Predictions of a model fitted to DFT (not calculations):

[ML-r2SCAN+rVV10 with HSE06 band edges] InSiSe3 (P-31m, No. 162), As dopant on a Se site (As_Se) (remark: further charges may be stable): transition level above valence band (0/-1) = 0.7 eV
[ML-r2SCAN+rVV10] aluminum carbide (I-43d, No. 220), (321) surface plane: surface energy = 2.4 J/m2